According to ML-DFT-HSE06, the (011) surface of LiFeF3 (space group Cmcm) (from the bulk band edges) has an ionization energy of 5.98 eV.